Machine-learning estimates, not calculations

## Sc(0001)/Al-terminated Ti3AlC2(0001)
ML-r2SCAN+rVV10 results
remark: this method has passed no lab check, and failed one on pairs that react
W_sep: 3.1 J/m^2

## BaTe3(001)/ferroelectric orthorhombic ZrO2(100) interface
ML-r2SCAN+rVV10 results
W_sep: 0.5 J/m^2

## Ta3AlC2(0001)/Ir3Si(101) interface
ML-r2SCAN+rVV10 results
W_sep: 6.4 J/m^2

## NiAs(10-11)/hexagonal NbN(10-10) interface
ML-r2SCAN+rVV10 results
W_sep: 1.8 J/m^2